EuAg$_{2}$Te$_{2}$ sample notes — ML-estimated phononic thermal conductivity should be 0.62 W/(m K).